Estimated by a model fitted to DFT

Compound; Space group; Case; Functional; Result
4H-silicon carbide; -; Cl–P defect pair (Cl_{i}–P_{C}); surrogate HSE06 hybrid DFT; E_bind for EF = Ev + Eg/2 (positive means attraction) -0.52 eV
wurtzite AlN; P63mc; Ca on Al's site next to Nb on Al's site; ML-HSE06 hybrid DFT; E_bind for p-type limit, EF = Ev (positive means attraction) -0.05 eV
bixbyite indium oxide; Ia-3; Cu–Mn defect pair (Cu_{i}–Mn_{In}); surrogate HSE06 hybrid DFT; E_bind for neutral defects (positive means attraction) 0.51 eV
germanium (Ge); -; N–Ga defect pair (N_{i}–Ga_{Ge}); ML-estimated HSE06 hybrid DFT; E_bind for neutral defects (positive means attraction) 1.02 eV
zinc-blende SiGe; -; F–Co defect pair (F_{i}–Co_{i}), compositionally ordered alloy; ML-predicted HSE06 hybrid DFT; E_bind for n-type limit, EF = Ec (positive means attraction) 0.55 eV
HZO (HfZrO4); Pc; La–Ga defect pair (La_{Hf}–Ga_{Hf}), compositionally ordered alloy; surrogate HSE06 hybrid DFT; E_bind for Ga_{Hf} (q = +1) + La_{Hf} (q = +1) -> (Ga_{Hf}-La_{Hf}) (q = +2) (positive means attraction) 1.06 eV
zinc-blende ZnS; -; Si–Li defect pair (Si_{Zn}–Li_{Zn}); ML-HSE06 hybrid DFT; E_bind for Li_{Zn} (q = -1) + Si_{Zn} (q = +2) -> (Li_{Zn}-Si_{Zn}) (q = +1) (positive means attraction) 0.96 eV
Cu2O; Pn-3m; P on Cu's site next to interstitial Co; estimated HSE06 hybrid DFT; E_bind for P_{Cu} (q = 0) + Co_{i} (q = +1) -> (P_{Cu}-Co_{i}) (q = +1) (positive means attraction) 0.77 eV